Estimates, from a fitted model

For each compound: ML-estimated band gap [eV]; ML-estimated thermal conductivity κ [W/mK]
As4CdMgSi2 (I-4, No. 82) | 1.83 4.63
RbIn0.9Tm0.1Se2 | 2.45 0.71
Zn0.95Cd0.05Se | 2.59 7.3
Ba2MgN2 (I4/mmm, No. 139) | 1.19 1.54
NaIn0.89Fe0.11O2 | 2.96 4.25
Ama2 SrZnGeSe4 | 2.47 1.00
Ag2K2S4Ti | 2.29 0.83
CaNb2Ho2O9 | 4.34 1.24
Zn0.33Be0.67Se | 3.93 10.5
Ag0.95K0.05S2Sc | 2.06 1.32
HfSb2Se2Sn4Te7 | 0.45 0.495
P2Te9Zr | 0.66 0.89
B5IO9Sr2 | 5.26 2.40
Te0.56Se0.44 | 0.92 1.48
Rb2KSbCl6 | 3.23 0.497
Na3O3Y | 4.60 4.09
CdPO3 | 4.66 3.04
In3KS5 | 2.41 1.46
Ba3Ru2Se7 | 0.53 0.91
Yb0.98Dy0.02Br3 | 3.28 1.00
Gd3Tl0.25Bi4.75O12 | 3.15 1.25
Ga0.69Sb1.31Se0.015 | 0.56 3.45
NaYb(AsS3)2 | 1.66 1.11
NaMnGe3P3 | 0.94 2.91
Al4HgSSb4 | 1.22 2.59
Si0.66Sn0.34 | 0.84 36.1
RbPbI1.8Br1.2 | 2.20 0.274
GdTe3Yb | 0.70 0.89
PbCl0.92Br0.08F | 4.70 0.56
Li2PSe3 | 2.67 1.64
Cs0.2Rb0.8Br | 6.77 1.23
KO8SbSe2 | 4.02 2.16